Surrogate-model predictions

monoclinic Hf1 O4 Zr1 (#7), interstitial P diffusion, ordered ferroelectric, singly positive / ML-r²SCAN / migration barrier 1.05 eV
corundum (Al<sub>2</sub>O<sub>3</sub>), Cl<sub>i</sub>-Be<sub>Al</sub> / ML-estimated HSE (remark: shallow levels aren't counted) / (3+/2+) level relative to the valence band maximum 0.05 eV